The following values are all machine-learning estimates of the named functional's results, rather than calculations or measurements. Some random noise has been added.

The ML-estimated r2SCAN result for the interface segregation energy of interstitial aluminum at the plane of contact between ScGa3 and Ge(110) (remark: an idealized interface) is -2.9 eV.
For the O_i–Si_O complex in C-type Sc2O3, we find the ML-estimated HSE06 binding energy (energy released on pairing) for neutral pair from neutral constituents to be 4.74 eV.
Based on ML-estimated r2SCAN, the segregation energy (minimum dopant energy over interface sites minus its energy within the semiconductor) for indium on a host lattice site at the buried interface of WNi4-covered Si(110) (remark: an idealized interface) is estimated at -1.1 eV.
In this work, the binding energy of the complex (> 0 is attractive) for neutral pair from neutral constituents for a nitrogen dopant on a carbon site complexed with a molybdenum dopant on a silicon site in 4H-silicon carbide (P63mc) at the ML-estimated HSE06 level is about 2.9 eV.
Using ML-estimated HSE06, we find that the pairing energy for neutral defects (isolated defects minus complex) for a Mg–Sc defect pair (Mg_Sn–Scᵢ) in rutile SnO₂ (P4₂/mnm, no. 136) is about 5.6 eV.
The ML-estimated HSE06 functional places the binding energy (neutral pair from neutral constituents, positive means attraction) for V_P–Sc_i in zinc-blende GaP (F-43m) at 2.0 eV.
The ML-estimated r2SCAN prediction for the segregation energy of a single silver interstitial at the buried interface of TiCu-covered Si(001) (remark: an idealized interface) is -2.38 eV.
Density functional theory with ML-estimated HSE06 puts the incremental interstitial binding energy for diamond cubic silicon containing the carbon interstitial attached to a complex of one vacancy and one Zn on adjoining lattice sites (remark: all defects neutral) at 5.4 eV.
Result for Pt(001) deposited over 0.44 ML of aluminum on PdCoO2(01-12) (delafossite type) (remark: not checked against measurements), ML-estimated r2SCAN level, work of adhesion (energy per area to part the interface into relaxed surfaces, leaving the impurity where the energy is lower): 2.1 J/m^2.
Based on ML-estimated HSE06, the incremental binding energy (separate cluster and interstitial minus the combined complex, all neutral) for the W_i defect bound to the NV cluster in diamond cubic Si (Fd$\bar{3}$m) is estimated at 3.2 eV.
The short answer is that the ML-estimated HSE06 pair binding strength (energy by which the neutral pair lies below its separate neutral constituents) for a complex of a single cobalt adatom and sodium on the W sublattice at nearest-neighbour separation in WSe2 monolayer is 2.31 eV.
Here the E_b (positive = bound) for neutral pair from neutral constituents for the P_Sn-S_O associate in α-tin monoxide (P4/nmm) is given by ML-estimated HSE06 as 0.2 eV.
For the defect binding energy (pair and separate parts all uncharged, positive means bound) of a pair of adjacent defects in MoSe2 monolayer comprising a single nitrogen atom replacing Se and copper at a site normally held by Mo, ML-estimated HSE06 yields about 0.74 eV.
ML-estimated r2SCAN puts the separation energy per unit area (after relaxation, impurity kept on the side that minimizes the energy) for the TiN(001)/B-terminated MgB2(0001) (aluminium diboride type) interface after the addition of boron at an areal density of 11.2 nm^-2 (remark: not checked against measurements) at 1.39 J/m^2.
